Estimated by a model fitted to DFT

Calculations on Fe on Cu's site next to a vacancy of Cu in Cu2O [Pn-3m] with estimated HSE06 hybrid DFT yield a binding energy (positive if they attract) (between neutral defects) of 1.68 eV. With ML-predicted HSE06 hybrid DFT, we obtain for a defect pair of a Li atom occupying a Ge lattice site and a Lu atom occupying a Ge lattice site in rutile germanium dioxide [P4_2/mnm] (remark: shallow levels aren't counted) a transition level above valence band (-2/-3) of 2.14 eV. Calculations on a defect pair of a P atom occupying a B lattice site and a Si atom occupying a N lattice site in boron nitride (BN) [F-43m] with ML-HSE06 hybrid DFT (remark: shallow levels aren't counted) yield a transition level above valence band (+2/+1) of 0.49 eV. Calculations on Bi on Ge's site next to Cl on Ge's site in diamond-cubic Ge [Fd-3m] with ML-predicted HSE06 hybrid DFT yield a binding energy (positive if they attract) (Bi_Ge(+1) + Cl_Ge(0) → Bi_Ge–Cl_Ge(+1)) of 1.12 eV. With surrogate HSE06 hybrid DFT, we obtain for a defect pair of a Re atom occupying an In lattice site and a Te atom occupying an O lattice site in c-indium oxide a binding energy (positive if they attract) (between neutral defects) of 0.74 eV. Calculations on a defect pair of a Mn atom occupying an Al lattice site and a H interstitial in α-alumina with ML-estimated HSE06 hybrid DFT yield a binding energy (positive if they attract) (Fermi level at the conduction band's bottom) of -0.29 eV. With ML-predicted HSE06 hybrid DFT, we obtain for a defect pair of a N atom occupying an O lattice site and a Na atom occupying a Hf lattice site in hafnium oxide (HfO2) [Pca2_1] (remark: shallow levels aren't counted) a transition level above valence band (-3/-4) of 2.83 eV. Calculations on a defect pair of a Be interstitial and a H interstitial in rhombohedral lanthanum aluminate with ML-HSE06 hybrid DFT (remark: shallow levels aren't counted) yield a transition level above valence band (+3/+1) of 3.6 eV. With estimated HSE06 hybrid DFT, we obtain for Nb migration by the interstitial mechanism in GaN [P63mc] (wurtzite, charge +2) a migration barrier of 1.58 eV. With ML-HSE06 hybrid DFT, we obtain for a defect pair of an As atom occupying an O lattice site and a N atom occupying an O lattice site in cubic scandium oxide (remark: shallow levels aren't counted) a transition level above valence band (+6/+4) of 0.75 eV. With ML-r2SCAN meta-GGA, we obtain for W migration by the interstitial mechanism in MoS2 [P63/mmc] (bulk 2H, charge +2) a migration barrier of 1.47 eV. With ML-predicted HSE06 hybrid DFT, we obtain for a defect pair of a Mg atom occupying a Si lattice site and a Na interstitial in alpha-quartz silica a binding energy (positive if they attract) (between neutral defects) of 6.93 eV. Calculations on interstitial K next to interstitial Ni in hexagonal La2O3 [P-3m1] with ML-estimated HSE06 hybrid DFT yield a binding energy (positive if they attract) (K_i(+1) + Ni_i(+1) → K_i–Ni_i(+2)) of -0.04 eV. With estimated r2SCAN meta-GGA, we obtain for Pd interstitial migration in ordered zinc-blende SiGe (q = +2) a migration barrier of 0.64 eV. Calculations on a defect pair of a C atom occupying an O lattice site and a Fe atom occupying a Ga lattice site in monoclinic gallium oxide with estimated HSE06 hybrid DFT (remark: shallow levels aren't counted) yield a transition level above valence band (-1/-2) of 4.17 eV. With ML-predicted HSE06 hybrid DFT, we obtain for a defect pair of a Ti atom occupying a Si lattice site and a Na interstitial in disilicon dinitride oxide (Si2N2O) [Cmc2_1] a binding energy (positive if they attract) (Ti_Si(0) + Na_i(+1) → Ti_Si–Na_i(+1)) of 0.31 eV. Calculations on a defect pair of a K interstitial and a Mn interstitial in cubic yttrium oxide with ML-HSE06 hybrid DFT (remark: shallow levels aren't counted) yield a transition level above valence band (+5/+4) of 0.54 eV. Calculations on a defect pair of a Na atom occupying a Ga lattice site and a F interstitial in IGZO (InGaZnO4) [P2/m] (modeled as an ordered alloy) with ML-estimated HSE06 hybrid DFT (remark: shallow levels aren't counted) yield a transition level above valence band (0/-1) of 0.89 eV. With estimated r2SCAN meta-GGA, we obtain for W migration by the vacancy mechanism in SiC [P63mc] (4H, on Si's site, paired with a vacancy of Si, charge 0) a migration barrier of 5.13 eV. Calculations on a defect pair of a Ca atom occupying a Ce lattice site and a Li interstitial in ceria (CeO2) with surrogate HSE06 hybrid DFT yield a binding energy (positive if they attract) (Ca_Ce(-2) + Li_i(+1) → Ca_Ce–Li_i(-1)) of 0.68 eV. Calculations on a defect pair of Ga on the As site and a Co interstitial in zinc-blende gallium arsenide with ML-estimated HSE06 hybrid DFT yield a binding energy (positive if they attract) (Ga_As(-1) + Co_i(+1) → Ga_As–Co_i(0)) of 0.78 eV. With estimated HSE06 hybrid DFT, we obtain for Zr on Zn's site next to interstitial N in zinc-blende ZnS [F-43m] a binding energy (positive if they attract) (Zr_Zn(+2) + N_i(-1) → Zr_Zn–N_i(+1)) of 1.73 eV. With ML-predicted r2SCAN meta-GGA, we obtain for migration of the N_As–v_As pair in zinc-blende aluminum arsenide (q = -3) a migration barrier of 2.7 eV. Calculations on migration of the Mo_C–v_C pair in diamond-cubic carbon (q = 0) with ML-estimated r2SCAN meta-GGA yield a migration barrier of 7.97 eV.